Estimates from a network trained on simulations for possibly hypothetical materials

When a TiC(100) contact to 1L MoSSe (Se side down) is calculated with ML-r²SCAN+rVV10 with HSE06 band edges (remark: this method failed a lab check), the electron barrier is 0.9 eV.
When a Pd(111) contact to 1L WSSe (Se side down) is calculated with ML-r²SCAN+rVV10 with HSE06 band edges (remark: this method failed a lab check), the electron barrier is 1.3 eV.
We ran ML-r²SCAN+rVV10 with HSE06 band edges on a Ti3C2Cl2 contact to 1L MoSi2N4 (remark: this method failed a lab check) and found that its electron barrier is 1.2 eV.
When a Mo(110) contact to 1L arsenene is calculated with ML-r²SCAN+rVV10 with HSE06 band edges (remark: this method failed a lab check), the electron barrier is 0.8 eV.